Surrogate-model predictions (not simulated directly)

[ML-r2SCAN+U] Ba3Fe2IrO9 (space group P-3m1, #164): E_form = -2.2 eV atom⁻¹
[ML-HSE06+D3] RaIn4Se7 (space group C2/c): estimated bandgap = 2.0 eV
[ML-r2SCAN+rVV10 with HSE06 band edges] Cu2CdGeTe2Se2 (space group Fmm2), F on Te's site, in the growth that favours it most (remark: further charges may be stable): formation energy ΔEf with the Fermi level at the center of the bandgap = 1.4 eV
[ML-r2SCAN+rVV10 with HSE06 band edges] hexagonal ScTe(10-10)/trigonal Pr2O2S(0001) (remark: this method failed a lab check; 4f levels left out): n-SBH = 0.7 eV
[ML-r2SCAN with HSE06 band edges] Os2Si3 (space group Pbcn), Ga on Si's site (remark: further charges may be stable): (−/0) level relative to the valence band maximum = 0.0 eV
[an ML model of the study of adsorption in HSE06+D4 (starting from r2SCAN's structures)] AlCa2Ru3 (11-20) surface (space group R-3m, #166): adsorption energy ΔE_H calculated with HSE06+D4 = -1.1 eV
[ML-r2SCAN+rVV10] amorphous Si–Te–S (28 at.% Si, 48 at.% Te and 24 at.% S) (remark: a learned potential made the glass): mass density = 3.8 g/cm³
[ML-DFT-r2SCAN] K6MoN4 (space group P6_3mc, #186): hole effective mass mh* = 7 m₀
[ML-r2SCAN and r2SCAN+rVV10] Fr2LiBiBr6 (space group Cm): optical dielectric constant = 3.6
[ML-DFT-r2SCAN] CuPdRhO4 (space group Imma): E_form = -0.8 eV atom⁻¹
[ML-r2SCAN+U] CdFe2F6 (space group P42/mnm): me* = 0.5 m₀
[ML-HSE06 + SOC] junction between Al0.5625Ga0.4375As0.0625Sb0.9375 and Al0.125In0.875As, strained to InP (001) (remark: this method failed a lab check): ΔEc (In0.875Al0.125As relative to Al0.5625Ga0.4375As0.0625Sb0.9375) = -0.9 eV